Surrogate-model predictions for possibly hypothetical materials (not simulated directly):

Task: estimate the ML-r2SCAN result for Lu4ZnTi2N (space group R-3m).
Answer: plasma frequency 1.81 eV